Rough figures, taken from calculations and perturbed at random

crystal & symmetry & system & functional & remark & result \\
\hline
diamond cubic silicon & - & defect pair of substitutional B and substitutional Sn & approximate hybrid DFT (HSE06) & - & binding energy (positive if they attract) (Fermi level at the conduction band's bottom) 0.24 eV \\
wurtzite GaN & P63mc & vacancy of Ga next to a vacancy of N & approximate hybrid DFT (HSE06) & - & transition level below conduction band (-1/-2) 1.16 eV \\
cubic yttria & Ia-3 & defect pair of Al on the Y site and Ge on the Y site & approximate hybrid DFT (HSE06) & some electrons of Al_Y–Ge_Y(-5) may be the host's own; Al_Y–Ge_Y(-5) may not be converged; some electrons of Ge_Y(-3) may be the host's own & binding energy (positive if they attract) (Al_Y(-1) + Ge_Y(-3) + e⁻ → Al_Y–Ge_Y(-5)) 0.45 eV \\
monoclinic HfO2 & P21/c & La on Hf's site next to Sn on Hf's site & approximate hybrid DFT (HSE06) & - & binding energy (positive if they attract) (La_Hf(0) + Sn_Hf(0) → La_Hf–Sn_Hf(0)) 0.38 eV \\
beta-silicon nitride & - & defect pair of Hf on the Si site and the Si vacancy & approximate hybrid DFT (HSE06) & Hf_Si–v_Si(-4) may not be converged; Hf_Si–v_Si can rearrange into a lower defect; v_Si can rearrange into a lower defect & binding energy (positive if they attract) (Fermi level at mid-gap) 1.62 eV \\
wurtzite aluminum nitride & P63mc & defect pair of Ge on the Al site and Hf on the Al site & approximate hybrid DFT (HSE06) & - & binding energy (positive if they attract) (Ge_Al(-1) + Hf_Al(0) → Ge_Al–Hf_Al(-1)) 1.16 eV \\
zinc-blende GaAs & F-43m & N on As's site next to O on As's site & approximate hybrid DFT (HSE06) & the host may rearrange around N_As–O_As(-1); the host may rearrange around O_As(-1) & binding energy (positive if they attract) (Fermi level at the conduction band's bottom) 0.34 eV \\
α-aluminum oxide & - & defect pair of N on the O site and Si on the Al site & approximate hybrid DFT (HSE06) & N_O–Si_Al(+4) may not be converged & transition level above valence band (+4/+3) 0.5 eV \\
rhombohedral LAO & - & Na hopping between interstitial positions, q=+1 & approximate hybrid DFT (HSE06) & - & migration barrier (in all three dimensions) 1.42 eV \\
4H-silicon carbide & - & Ni hopping between interstitial positions, q=0 & approximate hybrid DFT (HSE06) & - & migration barrier (within the (0 0 1) plane) 1.46 eV \\
bulk 2H-tungsten disulfide & - & Ge hopping between interstitial positions, q=+2 & approximate DFT (r2SCAN) & r2SCAN's barrier changed by -0.18 eV from the smaller supercell to the larger, so it may not be converged in the cell's size & migration barrier (within the (0 0 1) plane) 1.41 eV \\
Cu2O & Pn-3m & H migration by the interstitial mechanism, cuprite, charge +1 & approximate hybrid DFT (HSE06) & - & migration barrier (in all three dimensions) 0.28 eV \\